Estimates from a network trained on simulations for known or invented materials (not simulated directly)

Cu(001)/BeO(11−20) interface; ML-r2SCAN+rVV10 with HSE06 band edges; Φ<sub>Bn</sub> 4.98 eV
intermetallic Sr<sub>3</sub>Sn<sub>5</sub> (010) (Cmcm, orthorhombic); ML-r²SCAN; E<sub>surf</sub> 0.48 J m-2